Machine-learning estimates, not calculations

compound	symmetry	system	theory	remark	transition level ε(3+/+) measured from the VBM [eV]
diamond cubic Si	Fd-3m	P on Si's site next to interstitial Si	ML-estimated HSE06	shallow levels aren't counted	0.03